Machine-learning estimates, not calculations

Compound  Functional  Remark  Work of separation [J/m²]
LiCl(100) [Fm-3m] covered by TbN(100) [Fm-3m]  ML-predicted r²SCAN+rVV10  -  0.87
AlAs(110) [F-43m] covered by Sn(100) [I41/amd]  ML-predicted r²SCAN+rVV10  this method failed a lab check: work of separation  0.74
Cu2ZnGeTe4(001) [I-4] covered by KMgF3(100) [Pm-3m]  ML-predicted r²SCAN+rVV10  -  0.37
KNdTe2(10-14) [R-3m] covered by CsPbCl3(110) [Pm-3m]  ML-predicted r²SCAN+rVV10  -  0.4
SrBi2O4(100) [C2/m] covered by CoGa3(100) [P42/mnm]  ML-predicted r²SCAN+rVV10  this method failed a lab check: work of separation  0.64
HfMo2(100) [Fd-3m] covered by Nb(110) [Im-3m]  ML-predicted r²SCAN+rVV10  -  4.44
Nb2B3(111) [Cmcm] covered by PtTe(0001) [R-3m]  ML-predicted r²SCAN+rVV10  -  1.31
CrO2(101) [P42/mnm] covered by ZrRu(111) [Pm-3m]  ML-predicted r²SCAN+rVV10  -  3.87
V(110) on top of YTaO4(010) (M′-fergusonite type)  ML-predicted r²SCAN+rVV10  this method failed a lab check: a work of adhesion's change between two substrates  2.1
Cmc21 Ag5SbS4(010) on R-3m Sr2NI(10-14)  ML-predicted r²SCAN+rVV10  -  0.66
Pm-3n Nb3Au(111) on P63/mmc GaS(0001)  ML-predicted r²SCAN+rVV10  this method failed a lab check: work of separation  1
BaAgSb(0001) [P63/mmc] covered by YPt2(111) [Fd-3m]  ML-predicted r²SCAN+rVV10  this method failed a lab check: work of separation  1.49
Fm-3m PbS(110) on P4/nmm AcOCl(001)  ML-predicted r²SCAN+rVV10  -  0.28
Im-3m Mo(110) on Fd-3m LiGa(110)  ML-predicted r²SCAN+rVV10  -  3.46
Ag(100) [Fm-3m] covered by YGe(111) [Cmcm]  ML-predicted r²SCAN+rVV10  -  1.84
P6/mmm TaB2(0001) on P-62m NaO(0001)  ML-predicted r²SCAN+rVV10  this method failed a lab check: work of separation  2.84
ScB2(10-11) [P6/mmm] covered by In(001) [I4/mmm]  ML-predicted r²SCAN+rVV10  -  1.71
RbLuO2(10-14) [R-3m] covered by PbSe(111) [Fm-3m]  ML-predicted r²SCAN+rVV10  -  0.65
Bi2Al4O9(100) [Pbam] covered by BaTiO3(010) [Amm2]  ML-predicted r²SCAN+rVV10  -  1.07
MgF2(100) [P42/mnm] covered by Ti2AlN(10-10) [P63/mmc]  ML-predicted r²SCAN+rVV10  this method failed a lab check: work of separation  0.68
C(0001) [P63/mmc] covered by Y5Ge3(0001) [P63/mcm]  ML-predicted r²SCAN+rVV10  -  1.04
Fm-3m NdSe(100) on R-3m CaCN2(11-20)  ML-predicted r²SCAN+rVV10  this method failed a lab check: work of separation  0.77
ZnSnSb2(100) [I-42d] covered by InSb(100) [F-43m]  ML-predicted r²SCAN+rVV10  -  1.18
Sr3V2O8(0001) [R-3m] covered by HfIr3(111) [Pm-3m]  ML-predicted r²SCAN+rVV10  this method failed a lab check: work of separation  1.37
Ag3AsSe3(11-20) [R3c] covered by PbTiO3(100) [P4mm]  ML-predicted r²SCAN+rVV10  -  0.5
Pna21 ZnGeN2(100) on P63mc AlN(10-10)  ML-predicted r²SCAN+rVV10  -  4.75
NaCl(110) [Fm-3m] covered by P2O5(100) [Pnma]  ML-predicted r²SCAN+rVV10  -  0.25
Ag2O3(010) [Fdd2] covered by InNbO4(110) [P2/c]  ML-predicted r²SCAN+rVV10  -  1.86
Sr4P2O(001) [I4/mmm] covered by La(110) [Fm-3m]  ML-predicted r²SCAN+rVV10  this method failed a lab check: work of separation  1.12
Pm-3m BaMoO3(100) on Fd-3m Ge(111)  ML-predicted r²SCAN+rVV10  this method failed a lab check: work of separation  1.52
NiSi(011) [Pnma] covered by Pd2B(110) [Pnnm]  ML-predicted r²SCAN+rVV10  -  2.56
TiSi2(111) [Fddd] covered by Nb3S4(10-10) [P63/m]  ML-predicted r²SCAN+rVV10  -  1.58